Estimates from a network trained on simulations for materials that may not exist.

Calculations on TmIr2Al3 (P6/mmm) with ML-r2SCAN yield an imaginary dielectric function ε2 (interband only) at 0.5 eV of 64.
Calculations on Ga4TiGe2O9F6 (P63/mmc) (T = 300 K) with ML-r2SCAN yield a median phonon mean free path for heat conduction of 56 nm.